Machine-learning estimates, not calculations

{"compound": "monoclinic ZrO2", "space_group": "P21/c", "system": "Sb on Zr's site next to Ti on Zr's site", "method": "surrogate HSE06", "binding energy (positive if they attract) (Sb_Zr(+1) + Ti_Zr(+1) → Sb_Zr–Ti_Zr(+2)) [eV]": 0.02}
{"compound": "ferroelectric orthorhombic HfO2", "system": "C_O-F_i", "method": "ML-predicted HSE06", "binding energy (positive if they attract) (Fermi level at the conduction band's bottom) [eV]": 0.01}